Predictions of a model fitted to DFT for real and hypothetical materials (not first-principles results):

Task: estimate the ML-r2SCAN result for a (10-14)-oriented Y2TeI2 surface (R-3m).
Answer: specific surface energy 0.22 J m⁻²

Task: estimate the ML-r2SCAN+rVV10 result for amorphous ZrO2–Ta2O5–Lu2O3 (83 mol% ZrO2, 11.1 mol% Ta2O5, 5.8 mol% Lu2O3) (remark: a learned potential made the glass).
Answer: Young's modulus E 129 GPa